Estimated by a model fitted to DFT

formula  functional  remark  interfacial work of separation [J m⁻²]
ZrS2(0001)/AlN(0001)A stack  ML-estimated r2SCAN+rVV10  -  1.37
PrH2(110)/La2TiO5(001) stack  ML-estimated r2SCAN+rVV10  this method failed a lab check: work of separation  1.89